Surrogate-model predictions

1. hafnium dodecaboride (100) (Fm-3m) grown on iridium (100) (Fm-3m): estimated r2SCAN+rVV10 work of interfacial separation 6.26 J/m2
2. pentavanadium trisilicide (110) (I4/mcm) grown on TbMg (111) (Pm-3m): estimated r2SCAN+rVV10 work of interfacial separation 2.89 J/m2
3. lithium orthoniobate (110) (I-43m) grown on gallium arsenide (110) (F-43m): estimated r2SCAN+rVV10 work of interfacial separation 0.54 J/m2
4. zinc selenide (111)B (F-43m) grown on barium aluminate (0001) (P6322): estimated r2SCAN+rVV10 work of interfacial separation 1.21 J/m2
5. SrN6 (001) (Fddd) grown on alumina (100) (C2/m): estimated r2SCAN+rVV10 work of interfacial separation 0.43 J/m2
6. MgPd (111) (Pm-3m) grown on RbTmS2 (0001) (R-3m): estimated r2SCAN+rVV10 (remark: this method failed a lab check: work of separation) work of interfacial separation 0.46 J/m2
7. Pm-3m PrMg(100) on Fm-3m GeTe(100): estimated r2SCAN+rVV10 (remark: this method failed a lab check: work of separation) work of interfacial separation 2.29 J/m2
8. Mo5Ge3 (100) (I4/mcm) grown on manganese sulfide (100) (Fm-3m): estimated r2SCAN+rVV10 (remark: this method failed a lab check: work of separation) work of interfacial separation 1.48 J/m2
9. Co2MnGa (100) (Fm-3m) grown on discandium carbide (0001) (P-3m1): estimated r2SCAN+rVV10 work of interfacial separation 3.81 J/m2
10. molybdenum (110) (Im-3m) grown on xenon (110) (Fm-3m): estimated r2SCAN+rVV10 (remark: this method failed a lab check: work of separation) work of interfacial separation 0.34 J/m2
11. cobalt digermanide (110) (Cmce) grown on PrMg (110) (Pm-3m): estimated r2SCAN+rVV10 work of interfacial separation 2.86 J/m2
12. Fm-3m ZrN(100) on Fm-3m SnTe(110): estimated r2SCAN+rVV10 (remark: this method failed a lab check: work of separation) work of interfacial separation 1.15 J/m2
13. tin (100) (I41/amd) grown on cesium fluoride (110) (Fm-3m): estimated r2SCAN+rVV10 (remark: this method failed a lab check: work of separation) work of interfacial separation 0.42 J/m2
14. SrGa4 (112) (I4/mmm) grown on Co2MnSn (100) (Fm-3m): estimated r2SCAN+rVV10 work of interfacial separation 3.15 J/m2
15. P63/mmc Zr(0001) on Fm-3m K2Te(110): estimated r2SCAN+rVV10 (remark: this method failed a lab check: work of separation) work of interfacial separation 0.92 J/m2
16. chromium monoboride (111) (Cmcm) grown on SrNb4O6 (001) (P4/mmm): estimated r2SCAN+rVV10 work of interfacial separation 1.59 J/m2
17. R-3m KSmS2(0001) on P-3m1 SrZn2P2(0001): estimated r2SCAN+rVV10 work of interfacial separation 0.34 J/m2
18. P-4m2 CdZnTe2(100) [zincblende (110)] on F-43m Li2AgSb(100): estimated r2SCAN+rVV10 work of interfacial separation 0.7 J/m2
19. P63/mmc Be(10-11) on R-3m Ba2NF(01-12): estimated r2SCAN+rVV10 (remark: this method failed a lab check: work of separation) work of interfacial separation 0.72 J/m2
20. Pnma Ru4Si3(001) on Pbcm CaNb2O4(010): estimated r2SCAN+rVV10 (remark: this method failed a lab check: work of separation) work of interfacial separation 1.38 J/m2
21. SrPd2 (111) (Fd-3m) grown on Ba3P2O8 (0001) (R-3m): estimated r2SCAN+rVV10 (remark: this method failed a lab check: work of separation) work of interfacial separation 1.25 J/m2
22. I4/mmm TiH2(101) on I4mm Pb2ZrTiO6(100) [perovskite (110)]: estimated r2SCAN+rVV10 (remark: this method failed a lab check: work of separation) work of interfacial separation 1.33 J/m2
23. Fd-3m ScNi2(100) on I4/mmm In(101): estimated r2SCAN+rVV10 work of interfacial separation 2.66 J/m2
24. platinum digermanide (110) (Pnnm) grown on barium molybdate (001) (I41/a): estimated r2SCAN+rVV10 (remark: this method failed a lab check: work of separation) work of interfacial separation 0.44 J/m2
25. Co2Al9 (001) (P21/c) grown on BaAg2 (112) (Imma): estimated r2SCAN+rVV10 work of interfacial separation 1.87 J/m2
26. Fm-3m AcH2(111) on Fm-3m Ag(110): estimated r2SCAN+rVV10 work of interfacial separation 1.59 J/m2
27. dicobalt silicide (101) (Pnma) grown on niobium monoboride (010) (Cmcm): estimated r2SCAN+rVV10 work of interfacial separation 5.25 J/m2
28. dinickel silicide (001) (Pnma) grown on palladium (100) (Fm-3m): estimated r2SCAN+rVV10 work of interfacial separation 4.3 J/m2
29. palladium (001) bonded to orthorhombic perovskite-structured yttrium orthoaluminate (010): estimated r2SCAN+rVV10 (remark: this method failed a lab check: a work of adhesion's change between two substrates) work of separation (WoS) 2.06 J/m2
30. Ta2Se3 (10-1) (P21/m) grown on tin dioxide (110) (P42/mnm): estimated r2SCAN+rVV10 (remark: this method failed a lab check: work of separation) work of interfacial separation 0.62 J/m2
31. tin dioxide (100) (P42/mnm) grown on AgScSe2 (10-12) (P-3m1): estimated r2SCAN+rVV10 work of interfacial separation 1 J/m2
32. tungsten (110) (Im-3m) grown on zinc thioaluminate (100) (Fd-3m): estimated r2SCAN+rVV10 (remark: this method failed a lab check: work of separation) work of interfacial separation 2.34 J/m2